Surrogate-model predictions

At the estimated r2SCAN+rVV10 level, a PdCoO₂ (011̄2)/LiZn (110) junction shows an ideal work of separation (W_sep) of 2.6 J m-2.